ML estimates:

We ran ML-HSE06 + spin-orbit coupling on In0.3125Ga0.6875As/GaP0.625Sb0.375, (001) orientation, at the in-plane lattice constant of In0.4375Ga0.5625As and found that its estimated energy gap of GaP0.625Sb0.375 is 1.07 eV.
When Al0.4375Ga0.5625Sb/GaAs0.125Sb0.875, (110) orientation, at the in-plane lattice constant of In0.9375Ga0.0625As is calculated with ML-HSE06 + spin-orbit coupling, the estimated energy gap of GaAs0.125Sb0.875 is 0.516 eV.
We ran ML-HSE06 + spin-orbit coupling on Al0.125Ga0.875Sb/Al0.4375Ga0.5625As, (110) orientation, at the in-plane lattice constant of InP and found that its estimated energy gap of Al0.4375Ga0.5625As is 1.13 eV.
We ran ML-HSE06 + spin-orbit coupling on In0.5Ga0.5As0.9375Sb0.0625/Zn0.125Cd0.875S on InP(001) and found that its estimated energy gap of Zn0.125Cd0.875S is 2.10 eV.
When InAs/Si0.25Ge0.75, (110) orientation, at the in-plane lattice constant of GaAs is calculated with ML-HSE06 + spin-orbit coupling, the estimated energy gap of Si0.25Ge0.75 is 0.84 eV.
We ran ML-HSE06 + spin-orbit coupling on Si0.34375Ge0.65625/GaAs, (001) orientation, at the in-plane lattice constant of Ge and found that its estimated energy gap of GaAs is 1.15 eV.
We ran ML-HSE06 + spin-orbit coupling on In0.5625Ga0.4375As/Al0.375Ga0.625As0.6875Sb0.3125 on In0.25Al0.75P(110) and found that its estimated energy gap of Al0.375Ga0.625As0.6875Sb0.3125 is 1.04 eV.
When GaAs0.5625Sb0.4375/InP, (001) orientation, at the in-plane lattice constant of GaSb is calculated with ML-HSE06 + spin-orbit coupling, the estimated energy gap of InP is 0.90 eV.
We ran ML-HSE06 + spin-orbit coupling on Hg0.5Cd0.5S/In0.375Al0.5625Ga0.0625As0.75P0.25, (001) orientation, at the in-plane lattice constant of ZnTe and found that its estimated energy gap of In0.375Al0.5625Ga0.0625As0.75P0.25 is 1.28 eV.
When Al0.75Ga0.25As0.1875Sb0.8125/In0.4375Al0.125Ga0.4375As0.75P0.25 on GaAs(001) is calculated with ML-HSE06 + spin-orbit coupling, the estimated energy gap of In0.4375Al0.125Ga0.4375As0.75P0.25 is 1.26 eV.
We ran ML-HSE06 + spin-orbit coupling on In0.125Al0.5625Ga0.3125Sb/InAs0.6875P0.3125, (001) orientation, at the in-plane lattice constant of InAs and found that its estimated energy gap of InAs0.6875P0.3125 is 0.521 eV.
We ran ML-HSE06 + spin-orbit coupling on Cd0.6875Mg0.3125S0.75Se0.25/In0.8125Al0.125Ga0.0625As, (001) orientation, at the in-plane lattice constant of InP and found that its estimated energy gap of In0.8125Al0.125Ga0.0625As is 0.639 eV.
We ran ML-HSE06 + spin-orbit coupling on Cd0.75Mg0.25Te/Zn0.4375Cd0.5625Se0.1875Te0.8125, (001) orientation, at the in-plane lattice constant of Zn0.5625Cd0.4375Te and found that its estimated energy gap of Zn0.4375Cd0.5625Se0.1875Te0.8125 is 1.40 eV.
We ran ML-HSE06 + spin-orbit coupling on Al0.9375Ga0.0625As0.875P0.125/GaAs0.8125P0.1875, (001) orientation, at the in-plane lattice constant of GaAs and found that its estimated energy gap of GaAs0.8125P0.1875 is 1.45 eV.
We ran ML-HSE06 + spin-orbit coupling on Si0.4375Ge0.5625/Si0.09375Ge0.90625, (110) orientation, at the in-plane lattice constant of Ge and found that its estimated energy gap of Si0.09375Ge0.90625 is 0.77 eV.
When Zn0.5Cd0.5Se/AlSb, (110) orientation, at the in-plane lattice constant of GaSb is calculated with ML-HSE06 + spin-orbit coupling, the estimated energy gap of AlSb is 1.44 eV.